Q: What does ML-r2SCAN give for SiO₂/HfO₂ (amorphous, oxide dipole layer with Ba/Sc = 75/25) (remark: a learned potential made the glass; this method failed a lab check; the HfO2 is largely crystalline)?
A: The ΔV_th is -1.135 V.

Task: estimate the ML-GW (G₀W₀@r2SCAN) result for CdGa₄P₄Se [R3m].
Answer: estimated bandgap 2.23 eV

Task: estimate the ML-r2SCAN+rVV10 result for Cu₂HgAlTe₂Se₂ [Fmm2].
Answer: bulk modulus 60 GPa

Q: What does ML-r2SCAN give for the neutral iron vacancy in Ta₂FeB₂ [P4/mbm] (Fe-rich)?
A: The defect formation energy is 2.24 eV.